Estimates for ideal, clean interfaces

Formula	Functional	Ideal work of separation [J m⁻²]
vanadium nitride (100) covered by NbPd3(001)	surrogate r2SCAN+rVV10	2.84
V6Si5(110) covered by MgAu(100)	surrogate r2SCAN+rVV10	2.47
PaIr3(100) covered by AuZn(110)	surrogate r2SCAN+rVV10	3.59
Imma BaPbO3(100) on Pna21 BiInO3(010)	surrogate r2SCAN+rVV10	2.31
I4/mmm Y2BiO2(001) on Pm-3m LaZn(111)	surrogate r2SCAN+rVV10	2.08
V2B3(010) covered by niobium monoxide (100)	surrogate r2SCAN+rVV10	6.79
HfMo2(100) covered by Ti3Ge(110)	surrogate r2SCAN+rVV10	3.89
R-3m B6O(01-12) on Fm-3m Rb2S(110)	surrogate r2SCAN+rVV10	1.01